{"formula": "Li2O2", "sg": "C2/m", "case": "I on O's site", "xc": "ML-r²SCAN with HSE06 band edges", "remark": "further charges may be stable", "transition level ε(+/0) measured from the VBM [eV]": 1.62}
{"formula": "CaWO4", "sg": "I41/a", "case": "Nb on W's site", "xc": "ML-DD-RSH-CAM", "remark": "further charges may be stable", "transition level ε(0/-) measured from the VBM [eV]": 2.52}
{"formula": "Na₂AgSc₃O₆", "sg": "C2/m", "xc": "ML-r²SCAN+U", "shear elastic modulus [GPa]": 60}
{"formula": "B₂O₃-Ga₂O₃ glass (molar ratio 67:33)", "xc": "ML-r²SCAN with HSE06's shift", "remark": "a learned potential made the glass; this method failed a lab check", "estimated Tauc gap energy E_T [eV]": 5.52}
{"formula": "In₄Fe₁₀Ni₂O₁₉", "sg": "P2₁/c", "case": "(001) facet, from the bulk band edges", "xc": "ML-r²SCAN+U", "ionization potential [eV]": 4.98}
{"formula": "Zr₃CuN", "sg": "Cmcm", "xc": "ML-r²SCAN, from the Fermi surface", "mean free-carrier plasma frequency ω_pl [eV]": 3.15}
{"formula": "junction between Na₀.₅Ag₀.₅NbO₃ and KNbO₃, pseudomorphic on KNbO₃(001)", "xc": "an ML model of a dielectric-dependent hybrid + spin-orbit coupling", "remark": "this method failed a lab check", "conduction band offset ΔE_c (positive if lower in the first layer) [eV]": -0.17}
{"formula": "Ti₅₂Sb₄₈ glass", "xc": "ML-r²SCAN with HSE06's shift", "remark": "a learned potential made the glass; this method failed a lab check", "estimated Tauc gap energy E_T [eV]": 2.00}
{"formula": "UTl2SiSn3Ge6S13", "sg": "P-1", "xc": "ML-r²SCAN+rVV10", "valence-band hole effective mass [m_0]": 5.5}
{"formula": "Ca₃LaGe₄", "sg": "Imm2", "case": "(211) facet", "xc": "ML-DFT (r2SCAN)", "surface energy [J m⁻²]": 0.74}
{"formula": "Ga₆Ni₃Cd", "sg": "P2₁/m", "case": "(103̄) facet", "xc": "ML-DFT (r2SCAN)", "surface energy [J m⁻²]": 0.93}
{"formula": "Al₂O₃-La₂O₃ glass (molar ratio 58:42)", "xc": "ML-r²SCAN+rVV10", "remark": "a learned potential made the glass", "mass density ρ_m [g/cm^3]": 4.71}
{"formula": "RhSi/SiGe(110) Schottky junction", "xc": "ML-r²SCAN with HSE06 band edges", "remark": "this method failed a lab check", "Schottky barrier to the conduction band [eV]": 0.79}
{"formula": "amorphous SiO₂–HfO₂ dielectric stack incorporating a layer of B–Sn–O with cation fractions of 75% B and 25% Sn", "xc": "ML-DFT (r2SCAN)", "remark": "a learned potential made the glass; this method failed a lab check; the HfO2 is largely crystalline", "ΔV_th [V]": -0.125}
{"formula": "cadmium telluride (CdTe)", "sg": "F4̄3m", "xc": "ML-r²SCAN+rVV10", "remark": "without LO-TO splitting", "maximum zone-center phonon frequency (no LO-TO splitting) [cm-1]": 136}
{"formula": "La₃Pd₈Bi", "sg": "R3m", "xc": "ML-DFT (r2SCAN)", "estimated E_gap [eV]": 0.00}